## BiIrO4 (space group P21/c)
ML-DFT (r2SCAN) results
bulk modulus: 151 GPa

## B2 O5 Ti1 (space group No. 14)
ML-DFT (r2SCAN) results
electronic permittivity: 4.66

## Ge1 Mo1 O7 Sr2 (space group No. 8)
ML-DFT (r2SCAN) results
formation energy: -2.58 eV/atom

## S3 Sr2 Zn1 (space group No. 62), substitutional Th impurity at the Zn site (ThZn), in the growth limit that most favours this defect
ML-r2SCAN with HSE06 band edges results
remark: further charges may be stable
formation energy with Fermi level in mid gap: 1.96 eV

## Sb (space group Fm-3m), dilute Ir solute
ML-DFT (r2SCAN) results
heat of solution from its element: 0.07 eV

## NiGe (nickel germanide) (space group No. 62), neutral Ge-site vacancy (VGe), under germanium-rich conditions
ML-DFT (r2SCAN) results
formation energy: 1.67 eV

## TaRh2 (space group Pnma)
ML-DFT-PBEsol results
predicted band gap: 0.00 eV

## As2Se2O bilayer
ML-r2SCAN+rVV10 results
remark: this method failed a lab check
work of separation: 0.309 J/m²

## As2 Bi14 S1 Se7 (space group No. 63)
ML-DFT (r2SCAN) results
predicted band gap: 0.00 eV

## WPdTe5 bilayer
ML-r2SCAN+rVV10 results
remark: this method failed a lab check
work of separation: 0.373 J/m²

## Ca30 Mo1 O32 Zn1 (space group No. 123)
ML-r2SCAN+U results
mean electron effective mass: 2.00 m_e

## Al1 Ca6 La2 N7 (space group No. 1), substitutional Li impurity at the Ca site (LiCa), in the growth limit that most favours this defect
ML-r2SCAN with HSE06 band edges results
remark: further charges may be stable
formation energy with Fermi level in mid gap: 1.10 eV

## Nb2 O9 Sb1 Sc1 (space group No. 15), substitutional C impurity at the O site (CO)
ML-r2SCAN with HSE06 band edges results
remark: further charges may be stable
transition level above valence band (0/-1): 3.16 eV

## In2 Mg1 S2 Te2 (space group No. 166)
ML-r2SCAN and r2SCAN+rVV10 results
electronic permittivity: 6.68

## Cu2 F8 Mg1 (space group No. 14), (100)-oriented surface
ML-r2SCAN+rVV10 results
surface energy: 0.40 J/m2

## interface of Ge with SiGe (Ge fraction 0.875) on Zn0.6875Cd0.3125S(001)
ML-HSE06 + spin-orbit coupling results
remark: this method failed a lab check
hole barrier from the first layer into the second: 0.09 eV

## Co(0001)/TaSi2(10−11) (C40 structure) interface
ML-r2SCAN+rVV10 results
remark: this method failed a lab check
work of separation: 3.93 J/m²

## As6 Mg4 Ni1 Rh6 (space group No. 131)
ML-DFT (r2SCAN) results
shear modulus: 53 GPa

## Nb5Sn3 (space group I4/mcm), Sn and Nb on each other's sites, charge: 0
ML-DFT (r2SCAN) results
energy to exchange two nearby atoms: 2.34 eV

## 1L HfSe2 contacted by Ti2CCl2
ML-r2SCAN+rVV10 with HSE06 band edges results
remark: this method failed a lab check
electron barrier: 0.25 eV

## C (carbon) (space group No. 194), dilute substitutional S impurity (SC)
ML-r2SCAN+rVV10 results
heat of solution from its element: 2.64 eV

## V5Re3Ni2N10 (space group Pc)
ML-DFT (r2SCAN) results
phonon-limited resistivity at 300 K: 45.3 μΩ cm

## As1 K3 Se3 (space group No. 198)
ML-r2SCAN+rVV10 results
remark: without LO-TO splitting
highest zone-center phonon frequency: 249 cm-1

## Cs1 I4 Rh1 (space group No. 12)
ML-r2SCAN+rVV10 results
mean electron effective mass: 1.03 m_e